orthorhombic CsBe2BO4 (Aem2, #39), temperature: 300; ML-DFT (r2SCAN); average LTC at room temperature excluding isotope scattering, from r2SCAN Boltzmann transport calculations 7.4 W m⁻¹ K⁻¹
monoclinic TlBS3 (P21/c, #14); ML-r2SCAN+rVV10; average LTC at room temperature excluding isotope scattering, from r2SCAN Boltzmann transport calculations 0.58 W m⁻¹ K⁻¹
trigonal NaLuSe2 (P31c, #159), at 300 K; ML-DFT (r2SCAN); isotopically pure lattice thermal conductivity 3.13 W m⁻¹ K⁻¹
cubic Mg3ZnO4 (Pm-3m, #221), temperature: 300; ML-DFT (r2SCAN); average LTC at room temperature excluding isotope scattering, from r2SCAN Boltzmann transport calculations 24.1 W m⁻¹ K⁻¹
tetragonal KLiLu2Cl8 (I41/a, #88), at 300 K; ML-DFT (r2SCAN); isotopically pure lattice thermal conductivity 0.65 W m⁻¹ K⁻¹
rhombohedral Tl2Ti(IO3)6 (R-3, #148), at 300 K; ML-DFT (r2SCAN); isotopically pure lattice thermal conductivity 0.90 W m⁻¹ K⁻¹
Mg2NiBiO6 (P1), at 300 K; ML-r2SCAN+U; isotopically pure lattice thermal conductivity 7.4 W m⁻¹ K⁻¹
monoclinic Mg2ZnCd6As6 (Cm, #8); ML-r2SCAN+rVV10; average LTC at room temperature excluding isotope scattering, from r2SCAN Boltzmann transport calculations 0.71 W m⁻¹ K⁻¹